# Predictions of a model fitted to DFT for known or invented materials

Formula; Functional; Remark; Formation energy per atom [eV/atom]
non-crystalline Sr69Sb10Se21 (at.%); ML-r²SCAN+rVV10; a learned potential made the glass; -0.92